Estimates, from a fitted model

Table. ML-estimated bulk modulus [GPa].
Te0.03Se0.97 = 15.0
AgPbO2 = 91
Cu11Al = 137
CsZn0.8Cd0.2Sb = 24.5
Rb3N = 10.1
SrPt0.95Cd0.05Ge (space group P63/mmc) = 83
Ba2Cd0.96Zn0.04Sb2 = 34.4
Ir0.46Sn0.54O2 = 239
Ta0.2W0.8B = 345
Al0.72O0.08Co6.32W0.88 = 212
ordered CaSiSb1.5P0.5 = 49.6
lead(IV) sulfide (PbS2) = 56
Pd3C (space group No. 62) = 177
PtC3 = 120
Mo3(PO4)2 = 97
Si0.8ZrGe0.2Ir = 204
PdSiO4 (space group Pbcn) = 84
Ce5Pt2O12 (space group C2/m) = 150
BaPd3O4 (space group Pm-3n) = 163
K3CdH5 = 15.6
Mg0.99Hf0.01CO3 = 111
Mn(SH)2 (space group No. 164) = 21.8
Ge0.96Sn0.04S = 35.5
Nd3Nb3TlPS15 = 46.6
O4SSi = 26.1
KYbMgSb2 = 30.8
Mn(BrO3)2 = 21.5
Al4SiGe4 = 73
Mo2Al2C = 174
EuBi = 40.5
CaSc3N = 81
Al7B3 = 110